These calculated values have been blurred a little, so none is exact

compound; symmetry; system; method; binding energy (positive if they attract) (W_Hf(0) + v_O(+2) → W_Hf–v_O(+2)) [eV]
monoclinic HfO2; P21/c; nearest-neighbour configuration of the O vacancy and W occupying one Hf site; approximate HSE06; 0.17